Approximate values from a learned model for known or invented materials

Bi₅GeSe₆ in Immm was studied in ML-r2SCAN, where its interconnect figure of merit ρλ equals 28.0 ×10⁻¹⁶ Ω m².
Within ML-r2SCAN, TiAlGaPt₂ in P4/mbm is found to have an interconnect figure of merit ρλ of 16.3 ×10⁻¹⁶ Ω m².
Within ML-r2SCAN, Zr2BSe in R3m is found to have an interconnect figure of merit ρλ of 15.8 ×10⁻¹⁶ Ω m².
YNiSi in Pnma was studied in ML-r2SCAN, where its interconnect figure of merit ρλ equals 16.0 ×10⁻¹⁶ Ω m².
ScMo₄ in C2/m was studied in ML-r2SCAN, where its interconnect figure of merit ρλ equals 10.4 ×10⁻¹⁶ Ω m².
Within ML-r2SCAN, Ba₂CaReO₆ in P-4m2 is found to have an interconnect figure of merit ρλ of 78 ×10⁻¹⁶ Ω m².
La₄PtIn in Ibam was studied in ML-r2SCAN, where its interconnect figure of merit ρλ equals 27.9 ×10⁻¹⁶ Ω m².
Eu3Y2AsW2O13 in Cmc21 was studied in ML-r2SCAN, where its interconnect figure of merit ρλ equals 223 ×10⁻¹⁶ Ω m².
Within ML-r2SCAN, Ga2Fe7Si2Ni21 in P-6m2 is found to have an interconnect figure of merit ρλ of 14.5 ×10⁻¹⁶ Ω m².
Within ML-r2SCAN, La2MgAu3Ni4 in P-4m2 is found to have an interconnect figure of merit ρλ of 17.0 ×10⁻¹⁶ Ω m².
BaCa₃Cu in Pm-3m was studied in ML-r2SCAN, where its interconnect figure of merit ρλ equals 29.5 ×10⁻¹⁶ Ω m².
Within ML-r²SCAN+rVV10, HfZr₃ in Pmmn is found to have an interconnect figure of merit ρλ of 15.2 ×10⁻¹⁶ Ω m².
Within ML-r2SCAN, BaGa in I4/mmm is found to have an interconnect figure of merit ρλ of 37.7 ×10⁻¹⁶ Ω m².
Ca₄RhAl₃ in P4/mmm was studied in ML-r2SCAN, where its interconnect figure of merit ρλ equals 14.6 ×10⁻¹⁶ Ω m².
Within ML-r2SCAN, Ta₃VIn₄Ge₂Pt₂ in P1 is found to have an interconnect figure of merit ρλ of 42.8 ×10⁻¹⁶ Ω m².
HfSc₅Ti₆C₃N₇ in R3m was studied in ML-r²SCAN+rVV10, where its interconnect figure of merit ρλ equals 17.7 ×10⁻¹⁶ Ω m².